Properties predicted by machine learning for materials that may not exist (not calculations).

Crystal, Space group, Case, Functional, WF [eV]
BaRhAs, P6₃/mmc, (112̄4) slab, ML-r2SCAN, 2.97
Mg₅Fe₈Co₅Se₄S₄, I4/mmm, (001) slab, ML-r2SCAN, 4.22